Estimates from a network trained on simulations for materials that may not exist (not first-principles results)

With ML-r²SCAN+rVV10, we obtain for amorphous 61.3Ga$_2$O$_3$–38.7ZrO$_2$ (mol%) (remark: a learned potential made the glass) a volumetric mass density of 5.25 g/cm^3.
With ML-r2SCAN meta-GGA, we obtain for amorphous Co77Nb17Cu6 (remark: a learned potential made the glass) a volumetric mass density of 8.92 g/cm^3.
Calculations on amorphous Fe82B10Ta8 with ML-r2SCAN meta-GGA (remark: a learned potential made the glass) yield a volumetric mass density of 8.67 g/cm^3.
With ML-r²SCAN+rVV10, we obtain for amorphous 76.9SiO$_2$–20.5BaO–2.6Al$_2$O$_3$ (mol%) (remark: a learned potential made the glass) a volumetric mass density of 3.08 g/cm^3.
Calculations on amorphous Mo86Ca14 oxynitride with 43% N with ML-r²SCAN+rVV10 (remark: a learned potential made the glass) yield a volumetric mass density of 5.35 g/cm^3.
With ML-r²SCAN+rVV10, we obtain for amorphous 44.9GeO$_2$–38.5ZrO$_2$–7Nb$_2$O$_5$–9.6SiO$_2$ (mol%) (remark: a learned potential made the glass) a volumetric mass density of 4.39 g/cm^3.
Calculations on a-Sb$_{24}$Pb$_6$Te$_{70}$ with ML-r²SCAN+rVV10 (remark: a learned potential made the glass) yield a volumetric mass density of 5.97 g/cm^3.
With ML-r²SCAN+rVV10, we obtain for a-Ag$_{28}$In$_{68}$Te$_4$ (remark: a learned potential made the glass) a volumetric mass density of 7.04 g/cm^3.
Calculations on amorphous 65.8SiO$_2$–18.8B$_2$O$_3$–10.7Li$_2$O–4.7Al$_2$O$_3$ (mol%) with ML-r²SCAN+rVV10 (remark: a learned potential made the glass) yield a volumetric mass density of 2.18 g/cm^3.
Calculations on amorphous Si71B18Zr11 oxynitride with 21% N with ML-r²SCAN+rVV10 (remark: a learned potential made the glass) yield a volumetric mass density of 2.65 g/cm^3.
With ML-r²SCAN+rVV10, we obtain for amorphous Si78Al15B4P3 oxide (remark: a learned potential made the glass) a volumetric mass density of 2.26 g/cm^3.
Calculations on amorphous Co77Al12B11 with ML-r2SCAN meta-GGA (remark: a learned potential made the glass) yield a volumetric mass density of 7.80 g/cm^3.